Estimated by a model fitted to DFT

compound	functional	remark	result
AgYTe2(001) with an IrO2(110) overlayer	surrogate r2SCAN+rVV10	this method failed a lab check: work of separation	work per unit area to separate the interface into two free surfaces 1.76 J/m2
Al(001) on top of Al-terminated LiAlO2(101)	surrogate r2SCAN+rVV10	this method failed a lab check: a work of adhesion's change between two substrates	reversible work per unit area to separate the interface into two free surfaces 1.3 J/m2
Ga2AsP(100) [zincblende (110)] with a Ba2Nb5O9(001) overlayer	surrogate r2SCAN+rVV10	this method failed a lab check: work of separation	work per unit area to separate the interface into two free surfaces 0.87 J/m2
Ti5Se4(110) with an Ir2P(111) overlayer	surrogate r2SCAN+rVV10	-	work per unit area to separate the interface into two free surfaces 2.06 J/m2
P4/mmm CoPt(100) on Pm-3m Sr3SnO(100)	surrogate r2SCAN+rVV10	-	work per unit area to separate the interface into two free surfaces 2.71 J/m2
Ti2O3(11-20) with an YbHg(111) overlayer	surrogate r2SCAN+rVV10	-	work per unit area to separate the interface into two free surfaces 1.53 J/m2
trigonal SiO2(01-11) with a Bi(01-15) overlayer	surrogate r2SCAN+rVV10	this method failed a lab check: work of separation	work per unit area to separate the interface into two free surfaces 0.44 J/m2
P6/mmm YCu5(0001) on P63/mcm Zr5Al3C(0001)	surrogate r2SCAN+rVV10	-	work per unit area to separate the interface into two free surfaces 3.52 J/m2
Cr2AlC(10-10) with a NiAs(10-10) overlayer	surrogate r2SCAN+rVV10	-	work per unit area to separate the interface into two free surfaces 1.56 J/m2
NiSi2(110) with a Sr2Ru3O10(10-1) overlayer	surrogate r2SCAN+rVV10	-	work per unit area to separate the interface into two free surfaces 2.94 J/m2
Mg(10-10) with a Nb5N6(0001) overlayer	surrogate r2SCAN+rVV10	-	work per unit area to separate the interface into two free surfaces 1.88 J/m2
P63/mmc Hf(0001) on P3221 SiO2(01-11)	surrogate r2SCAN+rVV10	this method failed a lab check: work of separation	work per unit area to separate the interface into two free surfaces 2.73 J/m2
HfGe2(010) with a TaRu(101) overlayer	surrogate r2SCAN+rVV10	-	work per unit area to separate the interface into two free surfaces 3.67 J/m2
I4/mmm Pt2Si(112) on Pnma SrRuO3(010)	surrogate r2SCAN+rVV10	-	work per unit area to separate the interface into two free surfaces 1.88 J/m2
hexagonal CdSe(10-10) with a PbS(100) overlayer	surrogate r2SCAN+rVV10	-	work per unit area to separate the interface into two free surfaces 0.41 J/m2
NbRu(101) with a NdSb(100) overlayer	surrogate r2SCAN+rVV10	-	work per unit area to separate the interface into two free surfaces 2.42 J/m2